Every entry in this file is a machine-learned estimate of what the listed functional would return, not a calculated or measured result. Some random noise has been added.

Q: What is the ML-HSE06 pair stabilization energy (energy saved by combining two neutral defects into a neutral complex) for SiGe, ordered as zinc blende (the real alloy is random) with Se at a site normally held by Ge sitting right next to an extra W atom between lattice sites? A: 0.9 eV.
The segregation energy (dopant energy at the best interface site minus that inside the semiconductor) for an interstitial Cl atom at an interface site in the HfZn2/Si(001) stack (remark: an idealized interface), according to ML-r2SCAN, is about -2.3 eV.
In ML-r2SCAN, the interface segregation energy associated with the Sn_Si substitutional defect at the junction of amorphous Si0.7Ge0.3O2 and Si(001) (remark: an idealized interface; a learned potential made the glass) is 0.1 eV.
The short answer is that the ML-r2SCAN+rVV10 interfacial work of separation for α-cristobalite-type SiO2(101) coated with Pd(111), with a sheet density of 1.1e15 O atoms per cm² at the boundary (remark: this method failed a lab check: a work of adhesion's change between two substrates) is about 0.5 J/m2.
Estimated bulk-to-interface transfer energy (dopant energy at the best interface site minus that in the semiconductor) for In on the Si sublattice in the interfacial region of PtGe/Si(111) (remark: an idealized interface) (ML-r2SCAN): -1.2 eV.
Within ML-r2SCAN, the segregation energy (energy change on moving the dopant from inside the semiconductor to its most stable interface site) for an interface between Sc5Si3 and Ge(001) containing the Na interstitial (remark: an idealized interface) comes to -1.6 eV.
ML-HSE06 | a pair of adjacent defects in monolayer MoTe2 comprising a single Ti adatom and O occupying one Mo site | pair binding strength (energy by which the neutral pair lies below its separate neutral constituents) | 3.58 eV
The short answer is that the ML-HSE06 neutral binding energy (referenced to the two isolated neutral defects, positive if pairing is favoured) for the nearest-neighbour pair of an interstitial Cr atom and Ta at an interstitial site in bulk 2H-WSe2 is 1.2 eV.
ML-r2SCAN+rVV10 predicts the relaxed work of adhesion for the Al(001)/rhenium diboride-type ReB2(10-10) interface with 12.3 atoms/nm² of B (remark: this method has passed no lab check, and failed one on pairs that react) to be about 3.11 J/m2.
The total binding energy (neutral cluster relative to all its separate neutral parts, positive if bound) that ML-HSE06 assigns to a dopant-vacancy complex of composition N2ZnV in Si is about 6.4 eV.
Checked the ML-r2SCAN segregation energy (negative when the best interface site is more stable than a site inside the semiconductor) for the Mo_i defect at the plane of contact between Ag and Ge(110) (remark: an idealized interface) and got -1.54 eV.
